Formula & Space group & Functional & F$_{vib}$ including zero-point energy at 100 K [meV per atom] \\
\hline
BaHf$_3$O$_4$F$_6$ & Fm-3m, No. 225 & ML-r²SCAN & 56 \\
SrCuSn4O10 & P4/ncc & ML-r²SCAN & 63 \\
CsAl$_3$Si$_2$S$_8$ & I4/mmm, No. 139 & ML-r2SCAN+rVV10 & 47 \\
SrMnAsF & P4/nmm, No. 129 & ML-r²SCAN & 29 \\